A fitted model's guesses for real and hypothetical materials

With ML-r2SCAN, we obtain for MgZrNi<sub>2</sub>Cu<sub>2</sub>Al<sub>2</sub> [#115] a 44 component of the elastic stiffness tensor in Voigt notation of 73.9 GPa.
With ML-r2SCAN, we obtain for ZrNbPd [#139] a 44 component of the elastic stiffness tensor in Voigt notation of 52.5 GPa.
Calculations on ZnAlSi [#216] with ML-r2SCAN yield a 44 component of the elastic stiffness tensor in Voigt notation of 27.6 GPa.
With ML-r2SCAN, we obtain for Nb<sub>6</sub>Al<sub>2</sub>B [#189] a 44 component of the elastic stiffness tensor in Voigt notation of 101.5 GPa.
Calculations on C22H28Cd3F2O14Sb2 [P-1] with ML-r2SCAN+rVV10 yield a 44 component of the elastic stiffness tensor in Voigt notation of 10.7 GPa.
Calculations on K<sub>4</sub>SbTeCl<sub>5</sub> [#1] with ML-r2SCAN+rVV10 yield a 44 component of the elastic stiffness tensor in Voigt notation of 9.3 GPa.
With ML-r2SCAN+rVV10, we obtain for Rb2CdSnSe4 [I-42m] a 44 component of the elastic stiffness tensor in Voigt notation of 15.1 GPa.
Calculations on Zr<sub>3</sub>Nb<sub>6</sub>Cu<sub>7</sub>Ir<sub>21</sub> [#164] with ML-r2SCAN yield a 44 component of the elastic stiffness tensor in Voigt notation of 112.2 GPa.
With ML-r2SCAN, we obtain for Ni<sub>6</sub>AlTe<sub>2</sub> [#189] a 44 component of the elastic stiffness tensor in Voigt notation of 50.9 GPa.
Calculations on La6Pt2Sn [Immm] with ML-r2SCAN yield a 44 component of the elastic stiffness tensor in Voigt notation of 16.2 GPa.
With ML-r2SCAN+rVV10, we obtain for Ba<sub>2</sub>YbAlTe<sub>5</sub> [#36] a 44 component of the elastic stiffness tensor in Voigt notation of 11.8 GPa.
With ML-r2SCAN, we obtain for MgMnGdO<sub>6</sub> [#163] a 44 component of the elastic stiffness tensor in Voigt notation of 69.7 GPa.
With ML-r2SCAN, we obtain for YCu<sub>9</sub>Ag<sub>2</sub> [#166] a 44 component of the elastic stiffness tensor in Voigt notation of 41.8 GPa.
Calculations on Ca<sub>2</sub>MgIn<sub>8</sub>Ir<sub>4</sub>Pt<sub>4</sub> [#6] with ML-r2SCAN yield a 44 component of the elastic stiffness tensor in Voigt notation of 42.0 GPa.
Calculations on Lu<sub>2</sub>Ga<sub>2</sub>In [#127] with ML-r2SCAN yield a 44 component of the elastic stiffness tensor in Voigt notation of 71.3 GPa.
Calculations on LaCrSiSe5 [Cc] with ML-r2SCAN+U yield a 44 component of the elastic stiffness tensor in Voigt notation of 25.5 GPa.
Calculations on Ge<sub>8</sub>Pd<sub>2</sub>In [#12] with ML-r2SCAN yield a 44 component of the elastic stiffness tensor in Voigt notation of 33.2 GPa.
Calculations on Zr<sub>5</sub>PdSb<sub>3</sub> [#193] with ML-r2SCAN yield a 44 component of the elastic stiffness tensor in Voigt notation of 52.2 GPa.
With ML-r2SCAN, we obtain for Ti<sub>5</sub>VRh<sub>6</sub> [#71] a 44 component of the elastic stiffness tensor in Voigt notation of 86.4 GPa.
With ML-r2SCAN, we obtain for Ag<sub>5</sub>(PO<sub>4</sub>)Se [#129] a 44 component of the elastic stiffness tensor in Voigt notation of 21.4 GPa.
With ML-r2SCAN, we obtain for Cu<sub>3</sub>MgS<sub>4</sub> [#121] a 44 component of the elastic stiffness tensor in Voigt notation of 27.8 GPa.
With ML-r2SCAN+U, we obtain for SrFe<sub>2</sub>(SiO<sub>3</sub>)<sub>4</sub> [#13] a 44 component of the elastic stiffness tensor in Voigt notation of 62.5 GPa.
With ML-r2SCAN, we obtain for ordered In<sub>0.5</sub>Ga<sub>0.5</sub>Sn<sub>3</sub> [#123] a 44 component of the elastic stiffness tensor in Voigt notation of 6.8 GPa.
With ML-r2SCAN, we obtain for TaFe3Ni4 [I4/mmm] a 44 component of the elastic stiffness tensor in Voigt notation of 115.0 GPa.
Calculations on La<sub>6</sub>AlZn<sub>4</sub>NiPd<sub>6</sub> [#189] with ML-r2SCAN yield a 44 component of the elastic stiffness tensor in Voigt notation of 25.7 GPa.
Calculations on La<sub>2</sub>Zn<sub>8</sub>PtRh [#123] with ML-r2SCAN yield a 44 component of the elastic stiffness tensor in Voigt notation of 38.9 GPa.
Calculations on LaScSi [I4/mmm] with ML-r2SCAN yield a 44 component of the elastic stiffness tensor in Voigt notation of 35.5 GPa.
Calculations on Ac<sub>8</sub>H<sub>5</sub>N<sub>4</sub>NaO<sub>4</sub> [#2] with ML-r2SCAN+rVV10 yield a 44 component of the elastic stiffness tensor in Voigt notation of 36.4 GPa.
Calculations on ZnMoP [#62] with ML-r2SCAN yield a 44 component of the elastic stiffness tensor in Voigt notation of 89.6 GPa.
Calculations on Zr2GaN [R-3m] with ML-r2SCAN yield a 44 component of the elastic stiffness tensor in Voigt notation of 96.3 GPa.
Calculations on Cd<sub>2</sub>Ti<sub>6</sub>O<sub>11</sub>N<sub>2</sub> [#8] with ML-r2SCAN yield a 44 component of the elastic stiffness tensor in Voigt notation of 56.0 GPa.
Calculations on Pt<sub>2</sub>NiGe [#139] with ML-r2SCAN yield a 44 component of the elastic stiffness tensor in Voigt notation of 64.7 GPa.